Sc2Pt4GeSi3 [P-4m2] by ML-r²SCAN → bulk modulus B0 169 GPa
sodium zinc tin sulfide (Na2ZnSn2S6) [Fdd2] by ML-r2SCAN+rVV10 → bulk modulus B0 26 GPa